formula; space group; system; functional; unrelaxed E_form [eV]
HoZrAs; #139; neutral vacancy on the holmium sublattice, in the holmium-rich limit; ML-r²SCAN+rVV10; 3.06
CaTi2Co4; #139; neutral vacancy on the calcium sublattice, in the calcium-rich limit; ML-r²SCAN; 2.25
CrRu3; #221; neutral vacancy on the ruthenium sublattice, in the ruthenium-rich limit; ML-r²SCAN; 2.29
ZrFeAs; P-62m; neutral Fe vacancy, Fe-rich; ML-r²SCAN; 0.79
ZnSnSb; F-43m; neutral Sb vacancy, Sb-rich; ML-r²SCAN; 1.52
CrRhO4; #65; neutral vacancy on the oxygen sublattice, in the oxygen-rich limit; ML-r²SCAN; 3.66
GdOCl; P4/nmm; neutral O vacancy, O-rich; ML-r²SCAN+rVV10; 6.9
PtNSi; #109; neutral vacancy on the platinum sublattice, in the platinum-rich limit; ML-r²SCAN; 2.35
Ca2Y4In4Sn5; #12; neutral vacancy on the indium sublattice, in the indium-rich limit; ML-r²SCAN; 0.94
Ag2HgGeS4; #31; neutral vacancy on the mercury sublattice, in the mercury-rich limit; ML-r²SCAN; 2.27
AgPtAuO4; #10; neutral vacancy on the gold sublattice, in the gold-rich limit; ML-r²SCAN; 3.85
Ti5GaSb3; #193; neutral vacancy on the titanium sublattice, in the titanium-rich limit; ML-r²SCAN; 1.54
SnAu5; #191; neutral vacancy on the tin sublattice, in the tin-rich limit; ML-r²SCAN; 0.79
CrO(PO4); Ama2; neutral Cr vacancy, Cr-rich; ML-r²SCAN; 14.3
ScIr2Al; #225; neutral vacancy on the iridium sublattice, in the iridium-rich limit; ML-r²SCAN; 2.34
AgGa3P2Se2; #115; neutral vacancy on the silver sublattice, in the silver-rich limit; ML-r²SCAN+rVV10; 0.69
ZnSO4; P2/c; neutral O vacancy, O-rich; ML-r²SCAN; 3.00
Yb6WO12; #148; neutral vacancy on the oxygen sublattice, in the oxygen-rich limit; ML-r²SCAN; 5.2
Y3LaO6; #2; neutral vacancy on the yttrium sublattice, in the yttrium-rich limit; ML-r²SCAN; 15.4
Ta7Be2Ni3Ru49; P-6m2; neutral Ta vacancy, Ta-rich; ML-r²SCAN; 4.20
La3NiGaS7; #173; neutral vacancy on the gallium sublattice, in the gallium-rich limit; ML-r²SCAN; 6.0
Sc4CuMo10P4; #164; neutral vacancy on the molybdenum sublattice, in the molybdenum-rich limit; ML-r²SCAN; 2.03
Ba2Nb5O9; #2; neutral vacancy on the oxygen sublattice, in the oxygen-rich limit; ML-r²SCAN; 6.0
TmAsPPd2; #61; neutral vacancy on the thulium sublattice, in the thulium-rich limit; ML-r²SCAN; 4.77